Estimates, from a fitted model

For each compound: ML-estimated energy gap [eV]; ML-estimated average atomic volume [Å³/atom]; ML-estimated heat of formation [eV/atom]
Sn0.1Ge0.9S | 1.51 21.6 -0.35
LaH1.5O0.5 | 1.85 14.57 -1.53
In0.4Pr0.6AgW2O8 | 3.21 13.48 -2.17
Ho2Te2S2O13 | 4.52 13.85 -2.13
BaNd2Ga2O7 | 4.38 13.39 -3.10
YPSe4 | 1.94 26.4 -0.99
BP0.3As0.7 | 1.90 12.97 -0.31
Gd3.6La0.4GaSbS9 | 2.27 22.3 -1.75
WSe1.86S0.14 | 1.64 20.1 -0.65
Gd3Sm13O24 | 5.01 15.46 -3.78
SiAg8O6 | 1.72 14.69 -0.73
Mg2Al2Ga4Se11 | 2.92 24.6 -1.02
BaTb2S4 | 2.77 25.5 -2.43
GdGa3B3.8Lu0.2O12 [R32] | 6.13 9.72 -2.74
Tl8Sb21In19Pb4S68 | 1.67 24.8 -0.48
Ga1.4In0.6HgS4 | 2.68 23.0 -0.70